Approximate values from a learned model for materials that may not exist

Ag (100) [Fm-3m] deposited on TaAs (001) [I41md], fit 3 | ML-r²SCAN+rVV10 (remark: this method failed a lab check) | work of separation 3.2 J m-2
Al (111) [Fm-3m] deposited on BaSnF6 (11-20) [R-3] | ML-r²SCAN+rVV10 (remark: this method failed a lab check) | work of separation 0.4 J m-2
ErAs (100) [Fm-3m] deposited on Ni2In3 (10-10) [P-3m1] | ML-r²SCAN+rVV10 (remark: this method failed a lab check) | work of separation 1.5 J m-2
Im-3m Ta(100) on Pbcm TlF(100) | ML-r²SCAN+rVV10 (remark: this method failed a lab check) | work of separation 1.0 J m-2